Approximate values from a learned model for materials that may not exist (not simulated directly)

ML-r2SCAN+rVV10 predicts that Ba and Be on each other's sites in Ba4BeSe5 (space group R3m) (charge: 0) has a close anti-site pair energy of 2.1 eV.
ML-r2SCAN meta-GGA predicts that the Sm–Sb exchange defect in Sm$_3$SbO$_7$ (space group No. 63) (charge: 0) has a close anti-site pair energy of 2.8 eV.
ML-r2SCAN meta-GGA gives the Y–Sc exchange defect in scandium yttrium nitride ScYN$_2$ (space group No. 26) (charge: 0) a close anti-site pair energy of 0.0 eV.
ML-r2SCAN meta-GGA predicts that Na and Si on each other's sites in Na14Si19 (space group R-3c) (charge: 0) has a close anti-site pair energy of 1.7 eV.
ML-r2SCAN+U gives the cobalt–vanadium anti-site defect pair in ilmenite-type CoVO$_3$ (space group No. 148) (charge: 0) a close anti-site pair energy of 1.2 eV.
ML-r2SCAN meta-GGA predicts that the Ba–Sc exchange defect in BaSc$_2$Si$_3$O$_{10}$ (space group No. 11) (charge: 0) has a close anti-site pair energy of 3.8 eV.
ML-r2SCAN meta-GGA gives the Cu–Si exchange defect in magnesium copper silicide MgCu$_2$Si$_2$ (space group No. 139) (charge: 0) a close anti-site pair energy of 0.9 eV.
ML-r2SCAN meta-GGA predicts that the In–Y exchange defect in yttrium scandium indium oxide YSc$_2$InO (space group No. 123) (charge: 0) has a close anti-site pair energy of 3.2 eV.
ML-r2SCAN meta-GGA predicts that La and Ir on each other's sites in IrLa3 (space group P63/mmc) (charge: 0) has a close anti-site pair energy of 3.3 eV.
ML-r2SCAN meta-GGA gives the Fe–Ir exchange defect in Fe$_3$Ir$_4$ intermetallic (space group No. 12) (charge: 0) a close anti-site pair energy of -0.1 eV.
ML-r2SCAN meta-GGA gives the Fe–Nb exchange defect in NbFe$_2$ intermetallic (space group No. 194) (charge: 0) a close anti-site pair energy of 0.7 eV.
ML-r2SCAN meta-GGA gives Ni and Sb on each other's sites in Zr6Nb2Ni4Sb3As (space group Pmmn) (charge: 0) a close anti-site pair energy of 2.5 eV.
ML-r2SCAN meta-GGA gives the B–Nb exchange defect in palladium niobium boride PdNb$_2$B$_6$ (space group No. 71) (charge: 0) a close anti-site pair energy of 6.2 eV.
ML-r2SCAN meta-GGA predicts that the Ir–Zn exchange defect in VZn$_{12}$Ir$_3$ intermetallic (space group No. 223) (charge: 0) has a close anti-site pair energy of 0.5 eV.
ML-r2SCAN meta-GGA predicts that the K–Ga exchange defect in potassium thiogallate (KGaS$_2$) (space group No. 122) (charge: 0) has a close anti-site pair energy of 3.8 eV.
ML-r2SCAN meta-GGA predicts that the Mo–Ir exchange defect in Mo$_9$IrRh$_2$ intermetallic (space group No. 1) (charge: 0) has a close anti-site pair energy of 0.0 eV.
ML-r2SCAN meta-GGA predicts that the B–Co exchange defect in cobalt monoboride (CoB) (space group No. 166) (charge: 0) has a close anti-site pair energy of 4.1 eV.
ML-r2SCAN meta-GGA gives As and Ga on each other's sites in Ga2AsP (space group R3m) (charge: 0) a close anti-site pair energy of 2.8 eV.
ML-r2SCAN meta-GGA predicts that the Hf–Y exchange defect in Y$_3$HfRh$_8$ intermetallic (space group No. 160) (charge: 0) has a close anti-site pair energy of 0.0 eV.
ML-r2SCAN meta-GGA predicts that the Ta–Pt exchange defect in platinum tantalum carbide Pt$_3$TaC (space group No. 166) (charge: 0) has a close anti-site pair energy of 1.9 eV.
ML-r2SCAN meta-GGA gives the Pd–K exchange defect in potassium palladium antimonide K$_2$Pd$_2$Sb (space group No. 166) (charge: 0) a close anti-site pair energy of 2.3 eV.
ML-r2SCAN meta-GGA predicts that Mo and Ga on each other's sites in Mo5Ga3 (space group I4/mcm) (charge: 0) has a close anti-site pair energy of 1.6 eV.
ML-r2SCAN meta-GGA gives the Al–Lu exchange defect in Lu$_3$Al intermetallic (space group No. 86) (charge: 0) a close anti-site pair energy of 1.9 eV.
ML-r2SCAN meta-GGA gives Y and Cr on each other's sites in YCrGe3 (space group P63/mmc) (charge: 0) a close anti-site pair energy of 2.3 eV.
ML-r2SCAN meta-GGA predicts that the La–Se exchange defect in lanthanum rhodium selenide La$_2$RhSe (space group No. 166) (charge: 0) has a close anti-site pair energy of 5.4 eV.
ML-r2SCAN meta-GGA gives the Ca–Ir exchange defect in calcium iridium oxide Ca$_4$IrO$_6$ (space group No. 167) (charge: 0) a close anti-site pair energy of 3.1 eV.
ML-r2SCAN meta-GGA predicts that the La–B exchange defect in calcium lanthanum boride CaLaB$_{12}$ (space group No. 123) (charge: 0) has a close anti-site pair energy of 9.4 eV.
ML-r2SCAN+rVV10 gives the Zn–Mg exchange defect in ordered Mg$_{0.75}$Zn$_{0.25}$Se (space group No. 215) (charge: 0) a close anti-site pair energy of 0.0 eV.
ML-r2SCAN meta-GGA gives the fluorine–vanadium anti-site defect pair in cesium hexafluorovanadate(V) (CsVF$_6$) (space group No. 166) (charge: 0) a close anti-site pair energy of 6.5 eV.
ML-r2SCAN meta-GGA gives the Mg–Au exchange defect in YMg$_5$Ga$_2$Au$_7$ intermetallic (space group No. 129) (charge: 0) a close anti-site pair energy of 0.6 eV.
ML-r2SCAN+rVV10 predicts that the As–Ni exchange defect in nickel bismuth arsenide Ni$_{10}$Bi$_2$As$_3$ (space group No. 7) (charge: 0) has a close anti-site pair energy of 2.2 eV.
ML-r2SCAN meta-GGA predicts that As and Ni on each other's sites in MgNi2As2 (space group I4/mmm) (charge: 0) has a close anti-site pair energy of 2.1 eV.